Estimated by a model fitted to DFT

estimated r2SCAN+rVV10 run on Cu₂ZnGeSe₄ (001) on Cs₂Se₃ (010) finished: ideal work of separation (W_sep) = 0.5 J/m^2
estimated r2SCAN+rVV10 run on FePt (101) on SrWO₄ (101) (remark: this method failed a lab check: work of separation) finished: ideal work of separation (W_sep) = 0.5 J/m^2
estimated r2SCAN+rVV10 run on ferroelectric orthorhombic HfO₂ (110) on Sr₄P₂O (001) finished: ideal work of separation (W_sep) = 2 J/m^2
estimated r2SCAN+rVV10 run on LiPb (101̄1) on Co₂Si (101) finished: ideal work of separation (W_sep) = 2.2 J/m^2